Estimates for ideal, clean interfaces

formula; functional; remark; work of separation [J/m²]
Al(111)/BeO(11-20); ML-r2SCAN+rVV10; this method failed a lab check: work of separation; 0.44
Bi2OS2(001)/La2Si2O7(001); ML-r2SCAN+rVV10; -; 0.53
Cu(100)/β-W(111); ML-r2SCAN+rVV10; -; 4.3
AlGaN2(010) [wurtzite (10-10)]/TeO3(10-11); ML-r2SCAN+rVV10; -; 2.39